Surrogate-model predictions

Pd3Te2(010) with a ZrW2(100) overlayer by ML-predicted r2SCAN+rVV10 => ideal work of separation (W_sep) 3.93 J m-2
Fm-3m Mg2Sn(110) on P-4m2 InGaAs2(100) [zincblende (110)] by ML-predicted r2SCAN+rVV10 => ideal work of separation (W_sep) 0.87 J m-2
In6WO12(0001) with a sodium sulfide (111) overlayer by ML-predicted r2SCAN+rVV10 => ideal work of separation (W_sep) 0.52 J m-2
indium phosphide (110) with a lithium(111) overlayer by ML-predicted r2SCAN+rVV10 (remark: this method failed a lab check: work of separation) => ideal work of separation (W_sep) 1.94 J m-2
argon(100) with a Mo3Ge(100) overlayer by ML-predicted r2SCAN+rVV10 (remark: this method failed a lab check: work of separation) => ideal work of separation (W_sep) 0.24 J m-2
calcium hydride iodide (001) with a CuAl(001) overlayer by ML-predicted r2SCAN+rVV10 (remark: this method failed a lab check: work of separation) => ideal work of separation (W_sep) 0.41 J m-2
magnesium oxide (100) with a copper(110) overlayer by ML-predicted r2SCAN+rVV10 (remark: this method failed a lab check: work of separation) => ideal work of separation (W_sep) 0.83 J m-2
zinc tungstate (010) with a zinc gallium selenide (100) overlayer by ML-predicted r2SCAN+rVV10 => ideal work of separation (W_sep) 0.22 J m-2
CaAgAs(0001) with a vanadium pentoxide (001) overlayer by ML-predicted r2SCAN+rVV10 => ideal work of separation (W_sep) 1.56 J m-2
Sr2In2O5(100) with a monoclinic zirconia(111) overlayer by ML-predicted r2SCAN+rVV10 => ideal work of separation (W_sep) 1.42 J m-2
Cmcm BaPd(111) on P63/mmc Hf(10-10) by ML-predicted r2SCAN+rVV10 => ideal work of separation (W_sep) 2.34 J m-2
HfGeTe4(010) with a silver zinc tin sulfide (001) overlayer by ML-predicted r2SCAN+rVV10 => ideal work of separation (W_sep) 0.44 J m-2
SrGa4(112) with a CoGa3(001) overlayer by ML-predicted r2SCAN+rVV10 => ideal work of separation (W_sep) 2.15 J m-2
Pm-3m SrHg(100) on P-4m2 InGaAs2(100) [zincblende (110)] by ML-predicted r2SCAN+rVV10 (remark: this method failed a lab check: work of separation) => ideal work of separation (W_sep) 1.52 J m-2
P42/mnm CoGa3(100) on F-43m ScPdSb(100) by ML-predicted r2SCAN+rVV10 (remark: this method failed a lab check: work of separation) => ideal work of separation (W_sep) 2.19 J m-2
technetium(0001) with a hafnium carbide (100) overlayer by ML-predicted r2SCAN+rVV10 => ideal work of separation (W_sep) 3.57 J m-2
cadmium germanium arsenide (101) with an indium arsenide (100) overlayer by ML-predicted r2SCAN+rVV10 => ideal work of separation (W_sep) 1.16 J m-2
nickel(001)/hafnium disilicide (111) interface by ML-predicted r2SCAN+rVV10 (remark: this method has passed no lab check, and failed one on pairs that react) => separation work 4.72 J m-2
KDyS2(10-11) with a cubic tantalum nitride (100) overlayer by ML-predicted r2SCAN+rVV10 (remark: this method failed a lab check: work of separation) => ideal work of separation (W_sep) 0.77 J m-2
InGaP2(100) [zincblende (110)] with a beryllium fluoride (01-11) overlayer by ML-predicted r2SCAN+rVV10 => ideal work of separation (W_sep) 0.51 J m-2
PrSF(001) with an AlInN2(100) [wurtzite (11-20)] overlayer by ML-predicted r2SCAN+rVV10 => ideal work of separation (W_sep) 1.92 J m-2
potassium bromate (11-20) with a scandium diboride (11-20) overlayer by ML-predicted r2SCAN+rVV10 (remark: this method failed a lab check: work of separation) => ideal work of separation (W_sep) 3.7 J m-2
P4/mbm Hf3Si2(111) on I-42d AgAlS2(110) by ML-predicted r2SCAN+rVV10 (remark: this method failed a lab check: work of separation) => ideal work of separation (W_sep) 2.25 J m-2
Pt2Te3(0001) with a ScNi2(111) overlayer by ML-predicted r2SCAN+rVV10 => ideal work of separation (W_sep) 1.96 J m-2